formula; symmetry; system; theory; migration energy barrier [eV]
monoclinic Sr4InP; C2/c, #15; migration of the indium interstitial, path: the easiest; ML-r2SCAN+rVV10 on a learned potential's paths; 0.61
orthorhombic Y2Cu2O5; Pbam, #55; oxygen vacancy migration, ion charge: 1, path: the easiest; ML-r2SCAN+U on a learned potential's paths; 0.54
La2AsRh4O; Pnma; As migration by the interstitial mechanism, path: the easiest; ML-r2SCAN on a learned potential's paths; 0.95
orthorhombic ordered HgTe0.4Se0.6; Pmm2, #25; mercury vacancy migration, ion charge: 2, path: the easiest; ML-HSE06 on a learned potential's paths; 0.73
tetragonal BePbP2; I-42d, #122; migration of the lead interstitial, ion charge: 2, path: the easiest; ML-r2SCAN+rVV10 on a learned potential's paths; 0.47
orthorhombic CaPd2Co; Pnma, #62; migration of the palladium interstitial, path: the easiest; ML-r2SCAN on a learned potential's paths; 0.36
cubic scandium(III) sulfide; Ia-3, #206; scandium vacancy migration, ion charge: 3, path: the easiest; ML-HSE06 on a learned potential's paths; 1.24
triclinic Hf7O11N2; P1, #1; migration of the nitrogen interstitial, ion charge: 3, path: the easiest; ML-HSE06 on a learned potential's paths; 1.15
MgZn4Se5; R3m; Zn migration by the vacancy mechanism, charge: 2, path: the easiest; ML-r2SCAN on a learned potential's paths; 1.13
BaMn2(SO3)4; P1; Ba migration by the vacancy mechanism, charge: 2, path: the easiest; ML-r2SCAN on a learned potential's paths; 1.60
cubic Gd2MgCo3Te6Ir; Fm-3m, #225; magnesium vacancy migration, path: the easiest; ML-r2SCAN on a learned potential's paths; 1.55
hexagonal Zr5Ge3; P63/mcm, #193; zirconium vacancy migration, path: the easiest; ML-r2SCAN on a learned potential's paths; 1.72
triclinic Sr2CoC4; P-1, #2; strontium vacancy migration, ion charge: 2, path: the easiest; ML-HSE06 on a learned potential's paths; 0.93
triclinic CaHf2O5; P-1, #2; calcium vacancy migration, ion charge: 2, path: the easiest; ML-HSE06 on a learned potential's paths; 2.51
hexagonal close-packed molybdenum; -; molybdenum vacancy migration, path: the easiest; ML-r2SCAN on a learned potential's paths; 1.24
orthorhombic Ti3Cr3PbN2; Immm, #71; nitrogen vacancy migration, path: the easiest; ML-r2SCAN on a learned potential's paths; 2.50